# Approximate values from a learned model for materials that may not exist (not first-principles results)

Calculations on AlGaN2(000-1) covered by Ti3Au with ML-r²SCAN yield an energy per unit interface area of -0.60 J/m2.

Calculations on orthorhombic GaPd (Pmma) with ML-r²SCAN yield a plasma frequency of 6.29 eV.

With ML-HSE06 on a learned potential's paths, we obtain for oxygen hopping between interstitial positions in CaFe2O4-type La2BaO4 (ion charge: -2, path: the easiest) a diffusion barrier of 0.80 eV.

Calculations on monoclinic SnRbI2Br (P21/m) (at T = 300 K) with ML-r2SCAN+rVV10 yield a phonon thermal conductivity of the isotopically pure crystal of 0.36 W/m·K.

Calculations on amorphous BaAsTeSe (atomic ratio Ba:As:Te:Se = 9:4:26:61) with ML-r2SCAN+rVV10 (remark: a learned potential made the glass) yield a modulus of elasticity of 17.5 GPa.

With ML-r2SCAN+rVV10, we obtain for triclinic Ag2GeBr4 (P-1) (remark: without LO-TO splitting) a top zone-centre optical mode of 195 cm^-1.

Calculations on the (102) surface plane of tetragonal MnGeP2 (I-42d) with ML-r2SCAN+rVV10 yield a surface formation energy of 0.99 J/m2.

With ML-r2SCAN+rVV10, we obtain for amorphous Al–La–O–N (37.5 at.% Al, 6.6 at.% La, 35.2 at.% O and 20.7 at.% N) (remark: a learned potential made the glass) a mass density of 3.80 g cm⁻³.

Calculations on Ni and Pd on each other's sites in Ni3PdSi4 (P21/m) (charge: 0) with ML-r²SCAN yield a close anti-site pair energy of 0.02 eV.

With ML-r²SCAN, we obtain for rhombohedral ScInO3 (R-3) (at T = 300 K) a phonon thermal conductivity of the isotopically pure crystal of 12.2 W/m·K.

Calculations on trigonal TiYB4 (P312) with ML-r²SCAN yield an incompressibility of 202 GPa.

With ML-r²SCAN, we obtain for monoclinic In14TiSr7CsF45 (C2/c) an effective mass of electrons of 2.48 mₑ.

With ML-r2SCAN+rVV10, we obtain for the (0001) surface of CuAu3Te2 (R-3m) (from the bulk band edges) a valence band maximum below the vacuum level of 5.01 eV.

With ML-r2SCAN+rVV10, we obtain for monoclinic K2H4TeO6 (C2/c) (remark: without LO-TO splitting) a top zone-centre optical mode of 3351 cm^-1.

Calculations on the (111) surface plane of cubic Tl3La (Pm-3m) with ML-r²SCAN yield an electron work function of 3.50 eV.

Calculations on monoclinic CoLiC4O4 (C2/c) with ML-r²SCAN yield an effective mass (holes) of 18.9 mₑ.

With ML-r²SCAN, we obtain for tetragonal ZnLa7P2 (P4/mbm) a plasma frequency of 2.20 eV.

Calculations on the ZnSe0.9375Te0.0625/MgSe heterojunction, strained to InP (001) with ML-HSE06+SOC (remark: this method failed a lab check) yield an Ev(ZnSe0.9375Te0.0625) - Ev(MgSe) of 1.12 eV.

With an ML model of the study of a defect (r2SCAN, against HSE06's band edges), we obtain for interstitial Mg in KH2PO4 (P21/c) (remark: further charges may be stable) a defect formation energy at mid-gap under the most favorable growth conditions of 3.80 eV.

Calculations on amorphous Si62Cr38 oxynitride with 23% N with ML-r²SCAN (remark: a learned potential made the glass) yield an estimated electronic gap counting tail states of 2.30 eV.

With ML-r2SCAN and r2SCAN+rVV10, we obtain for SrAs2Se4 (Cccm) a total (electronic + ionic) dielectric constant of 23.2.

With ML-r²SCAN, we obtain for MgCd2Pb3C6O18 (P-1) an electronic dielectric constant of 3.43.

Calculations on a neutral Ti vacancy in Ti3Ge (Pm-3n) (Ti-rich) with ML-r²SCAN yield an E_form of 1.61 eV.

With ML-r2SCAN+rVV10, we obtain for amorphous Si81B19 oxide (remark: a learned potential made the glass) a modulus of elasticity of 54 GPa.

With ML-r²SCAN, we obtain for Si(110) covered by RhGa an energy per unit interface area of 0.25 J/m2.

Calculations on cubic W2GeF6 (Fm-3m) with ML-r²SCAN yield an effective mass of electrons of 0.66 mₑ.

With ML-HSE06+SOC, we obtain for the In0.25Ga0.75As/In0.3125Ga0.6875As0.5P0.5 heterojunction, strained to GaAs (001) (remark: this method failed a lab check) an Ev(In0.25Ga0.75As) - Ev(In0.3125Ga0.6875As0.5P0.5) of 0.28 eV.

With ML-r²SCAN, we obtain for monoclinic CsBiCu2Se4 (C2/m) an incompressibility of 31.5 GPa.

With ML-r2SCAN+rVV10 with HSE06 band edges, we obtain for a Cd(0001)/Sr-terminated SrZrO3(010) stack a barrier height ΦBn of 2.11 eV.

With ML-DD-RSH-CAM, we obtain for interstitial H in WO3 (Pbcn) (remark: further charges may be stable) a (+1/0) CTL above the VBM of 3.57 eV.

With ML-r²SCAN, we obtain for Al3Re on amorphous SiO2 (remark: a learned potential made the glass) an ideal work of separation with unrelaxed surfaces of 0.90 J/m2.

With ML-r2SCAN+rVV10, we obtain for amorphous In73Co21Sn6 oxide (remark: a learned potential made the glass) an energy of formation of -1.78 eV per atom.